A fitted model's guesses for materials that may not exist (not first-principles results).

| crystal | symmetry | method | elastic constant (C66) [GPa] |
|---|---|---|---|
| As₂Fe₅N₂Na₂Ni₅ | P1 | ML-r²SCAN | 48 |
| CaIn₅O | P4/mmm | ML-r²SCAN | 22 |
| GeMg₄Se₈Si | Pmmn | ML-r2SCAN+rVV10 and r2SCAN | 21 |
| Ag₃CsHo₂Se₅ | Cmcm | ML-r2SCAN+rVV10 | 26 |
| AlCo₃Nd₃ | Cmcm | ML-r²SCAN | 22 |
| CoIrRu₄ | Cmmm | ML-r²SCAN | 215 |
| AsSbW | P2₁/c | ML-r²SCAN | 92 |
| Na₂O₇Te₂ | P1̄ | ML-r²SCAN | 38 |
| Ag₁₃Cu₂Mg₁₂Rh₃Sr₆ | Cmmm | ML-r²SCAN | 24 |
| AlF₉NbO₇P₃ | Ibam | ML-r2SCAN+rVV10 | 13 |
| Al₄As₅Ga | Imm2 | ML-r2SCAN+rVV10 and r2SCAN | 37 |
| Ag₄BeMg₂SmSn | P1 | ML-r²SCAN | 33 |
| AlCTi₃ | Cmcm | ML-r²SCAN | 133 |
| CaSrTe2 | Pmn21 | ML-r2SCAN+rVV10 | 23 |
| S₆ScY₃ | P2₁/m | ML-r2SCAN+rVV10 | 36 |
| Sr3Ga10GeO20 | C2 | ML-r²SCAN | 44 |